Surrogate-model predictions

estimated hybrid DFT (HSE06) predicts that migration of the B interstitial in diamond-cubic carbon (q=0) has a migration barrier of 1.47 eV.
ML-estimated hybrid DFT (HSE06) predicts that the (N_i–F_i) defect complex in GaN (gallium nitride) has a binding energy E_b (energy cost of separating the pair) for neutral defects of 2.4 eV.
ML-predicted hybrid DFT (HSE06) gives As on C's site next to W on Si's site in 4H-SiC (P63mc) (remark: shallow levels aren't counted) a (2+/+) defect level above the top of the valence band of 1.26 eV.
surrogate hybrid DFT (HSE06) gives the (Y_Zn–Hf_Zn) defect complex in ZnO (zinc oxide) (remark: shallow levels aren't counted) a (3+/2+) defect level above the top of the valence band of 2.24 eV.
ML-predicted hybrid DFT (HSE06) gives the (Ti_Ca–K_Ca) defect complex in fluorite calcium fluoride a binding energy E_b (energy cost of separating the pair) for (K_Ca–Ti_Ca)^{+} from K_Ca^{-} + Ti_Ca^{2+} of 1.16 eV.
surrogate hybrid DFT (HSE06) gives the (Se_N–Ca_Si) defect complex in β-silicon nitride (P6_3/m) (remark: shallow levels aren't counted) a (0/−) defect level below the bottom of the conduction band of 4.32 eV.
ML-estimated DFT (r2SCAN) predicts that vacancy-assisted diffusion of substitutional As on Ti sites in TiN (titanium nitride) has a migration barrier of 3.5 eV.
surrogate hybrid DFT (HSE06) predicts that the (K_i–Li_Ga) defect complex in monoclinic gallium oxide has a binding energy E_b (energy cost of separating the pair) for (Li_Ga–K_i)^{-} from Li_Ga^{2-} + K_i^{+} of 1.6 eV.